Machine-learning estimates for possibly hypothetical materials (not simulated directly)

We ran ML-r2SCAN+rVV10 on ordered AuInSe₀.₅S₁.₅ [C2] and found that its electron band mass is 0.32 m_e.
When Rb6NaYb3Ag2I6Br12 [Fm-3m] is calculated with ML-r2SCAN+rVV10, the electron band mass is 12.0 m_e.
We ran ML-HSE06 with spin-orbit coupling where it matters, over all directions on Na₂Sc₂TeS₆ [C2/m] and found that its electron band mass is 1.64 m_e.
When SmRhO₃ [Pm-3m] is calculated with ML-DFT-r2SCAN, the electron band mass is 0.90 m_e.
We ran ML-r2SCAN+rVV10 on Zn₃SbBr₃ [Pm] and found that its electron band mass is 0.236 m_e.
When MgIn₂Cu₄Si₄O₁₆ [P-1] is calculated with ML-DFT-r2SCAN, the electron band mass is 22.0 m_e.
When AsP₃O₉ [Cc] is calculated with ML-r2SCAN+U, the electron band mass is 3.1 m_e.
We ran ML-DFT-r2SCAN on CsCoS2 [R-3m] and found that its electron band mass is 0.67 m_e.
When RaMn₂As₂ [I4/mmm] is calculated with ML-r2SCAN+rVV10, the electron band mass is 0.46 m_e.
When BaRuF4 [Aem2] is calculated with ML-DFT-r2SCAN, the electron band mass is 3.8 m_e.
We ran ML-r2SCAN+rVV10 on Rb₂VTeSe₂ [C2/m] and found that its electron band mass is 3.0 m_e.
We ran ML-r2SCAN+rVV10 on La₃AlO₆ [P3₁21] and found that its electron band mass is 1.55 m_e.
When NbGaO₄ [Cm] is calculated with ML-DFT-r2SCAN, the electron band mass is 1.68 m_e.
We ran ML-r2SCAN+rVV10 on Ra₂Cd₃H₂O₆ [P6₃/m] and found that its electron band mass is 0.32 m_e.
When Al(IO₃)F₂ [P1] is calculated with ML-DFT-r2SCAN, the electron band mass is 1.74 m_e.
We ran ML-DFT-r2SCAN on K₃SmSi₂O₇ [P6₃/mcm] and found that its electron band mass is 0.57 m_e.